# Approximate values from a learned model (not simulated directly)

SnSeS (space group P3m1, no. 156), H interstitial defect (H_i) by ML-DD-RSH-CAM (remark: further charges may be stable) -> trap level Et − Ev (1+/0) 1.83 eV
BaGaRu4O16 (space group I2_12_12_1, no. 24) by ML-r2SCAN -> plasma frequency 0.31 eV